Approximate values from a learned model for real and hypothetical materials (not calculations).

Q: What does ML-r2SCAN with HSE06 band edges give for a TiGa₃/Ge (111) Schottky junction (remark: this method failed a lab check)?
A: The electron barrier is 0.6 eV.

Q: What does ML-r2SCAN with HSE06 band edges give for AuCu3 on 4H-SiC(000-1) (remark: this method failed a lab check)?
A: The electron barrier is 1.4 eV.

Task: estimate the ML-r2SCAN with HSE06 band edges result for a NbS/ZnO (0001̄) Schottky junction (remark: this method failed a lab check).
Answer: electron barrier 0.4 eV

Task: estimate the ML-r2SCAN with HSE06 band edges result for a VH₂/Si (110) Schottky junction (remark: this method failed a lab check).
Answer: electron barrier 0.4 eV

Task: estimate the ML-r2SCAN with HSE06 band edges result for an YGe/diamond (110) Schottky junction (remark: this method failed a lab check).
Answer: electron barrier 4.3 eV

Q: What does ML-r2SCAN with HSE06 band edges give for a Zr₅Ge₃/Ga₂AsP (001) Schottky junction (remark: this method failed a lab check)?
A: The electron barrier is 1.0 eV.

Q: What does ML-r2SCAN with HSE06 band edges give for a Ti₂Ga₃/H-terminated diamond (001) Schottky junction (remark: this method failed a lab check)?
A: The electron barrier is 4.9 eV.

Q: What does ML-r2SCAN with HSE06 band edges give for WRh3 on AlAs(110) (remark: this method failed a lab check)?
A: The electron barrier is 0.8 eV.

Task: estimate the ML-r2SCAN with HSE06 band edges result for a PtSn₄/BAs (001) Schottky junction (remark: this method failed a lab check).
Answer: electron barrier 1.3 eV

Q: What does ML-r2SCAN with HSE06 band edges give for Ta5Si3 on c-BN(001) (remark: this method failed a lab check)?
A: The electron barrier is 3.1 eV.

Task: estimate the ML-r2SCAN with HSE06 band edges result for a BeCu/Si (110) Schottky junction (remark: this method failed a lab check).
Answer: electron barrier 0.5 eV

Q: What does ML-r2SCAN with HSE06 band edges give for a Lu₃Si₅/α-Ga₂O₃ (0001) Schottky junction (remark: this method failed a lab check)?
A: The electron barrier is 0.0 eV.

Task: estimate the ML-r2SCAN with HSE06 band edges result for a ScSe/InAlP₂ (001) Schottky junction (remark: this method failed a lab check).
Answer: electron barrier 1.1 eV

Q: What does ML-r2SCAN with HSE06 band edges give for a SrGe/c-BN (001) Schottky junction (remark: this method failed a lab check)?
A: The electron barrier is 2.8 eV.

Q: What does ML-r2SCAN with HSE06 band edges give for a VIr₃/InGaP₂ (001) Schottky junction (remark: this method failed a lab check)?
A: The electron barrier is 0.8 eV.

Task: estimate the ML-r2SCAN with HSE06 band edges result for a PdSn/4H-SiC (0001) Schottky junction (remark: this method failed a lab check).
Answer: electron barrier 1.5 eV